Machine-learning estimates, not calculations

{"formula": "zinc-blende Si0.5Ge0.5", "case": "C_Si–Na_i complex, compositionally ordered alloy", "xc": "ML-predicted HSE06", "binding energy (positive if they attract) (Fermi level at the valence band's top) [eV]": -0.07}
{"formula": "beta-Si3N4", "sg": "P6_3/m", "case": "Ge_Si–Cr_i complex", "xc": "ML-predicted HSE06", "binding energy (positive if they attract) (Ge_Si(0) + Cr_i(0) → Ge_Si–Cr_i(0)) [eV]": 0.48}
{"formula": "α-quartz SiO2", "sg": "P3221", "case": "Br on O's site next to interstitial Li", "xc": "ML-predicted HSE06", "binding energy (positive if they attract) (Br_O(-1) + Li_i(-1) → Br_O–Li_i(-2)) [eV]": 0.27}
{"formula": "zinc-blende ZnSe", "sg": "F-43m", "case": "Sc on Zn's site next to W on Zn's site", "xc": "estimated HSE06", "binding energy (positive if they attract) (Fermi level at mid-gap) [eV]": -0.18}
{"formula": "wurtzite GaN", "sg": "P6_3mc", "case": "Re_Ga–Co_i complex", "xc": "ML-estimated HSE06", "binding energy (positive if they attract) (Re_Ga(+1) + Co_i(+1) → Re_Ga–Co_i(+2)) [eV]": -0.08}
{"formula": "alpha-Al2O3", "case": "La_Al–S_O complex", "xc": "ML-predicted HSE06", "binding energy (positive if they attract) (La_Al(0) + S_O(+1) → La_Al–S_O(+1)) [eV]": 0.84}
{"formula": "o-HfO2", "sg": "Pca2_1", "case": "As_O–B_Hf complex", "xc": "ML-HSE06", "binding energy (positive if they attract) (Fermi level at the conduction band's bottom) [eV]": 0.82}
{"formula": "zinc-blende GaAs", "case": "I_As–La_Ga complex", "xc": "estimated HSE06", "binding energy (positive if they attract) (I_As(+2) + La_Ga(0) → I_As–La_Ga(+2)) [eV]": 0.19}
{"formula": "2H-WSe2", "case": "As_Se–H_i complex", "xc": "estimated HSE06", "binding energy (positive if they attract) (As_Se(-1) + H_i(+1) → As_Se–H_i(0)) [eV]": 1.16}
{"formula": "CaF2", "sg": "Fm-3m", "case": "Te on F's site next to W on Ca's site", "xc": "ML-estimated HSE06", "binding energy (positive if they attract) (Te_F(0) + W_Ca(+2) → Te_F–W_Ca(+2)) [eV]": 1.26}
{"formula": "rhombohedral LaAlO3", "case": "Ga_Al–Li_i complex", "xc": "ML-predicted HSE06", "binding energy (positive if they attract) (Fermi level at mid-gap) [eV]": 0.08}
{"formula": "monoclinic Ga2O3", "case": "S_O–Sr_Ga complex", "xc": "surrogate HSE06", "binding energy (positive if they attract) (Fermi level at the conduction band's bottom) [eV]": -0.13}
{"formula": "c-Si", "case": "As_Si–Fe_i complex", "xc": "ML-predicted HSE06", "binding energy (positive if they attract) (As_Si(+1) + Fe_i(0) + e⁻ → As_Si–Fe_i(0)) [eV]": 0.09}
{"formula": "wurtzite ZnO", "sg": "P6_3mc", "case": "C_O–Ga_Zn complex", "xc": "ML-estimated HSE06", "binding energy (positive if they attract) (C_O(+2) + Ga_Zn(+1) → C_O–Ga_Zn(+3)) [eV]": -0.95}
{"formula": "bixbyite In2O3", "case": "Sn_In–Sr_In complex", "xc": "ML-HSE06", "binding energy (positive if they attract) (between neutral defects) [eV]": 2.47}
{"formula": "sinoite (Si2N2O)", "case": "F_O–Hf_Si complex", "xc": "ML-HSE06", "binding energy (positive if they attract) (F_O(-1) + Hf_Si(-2) → F_O–Hf_Si(-3)) [eV]": 0.35}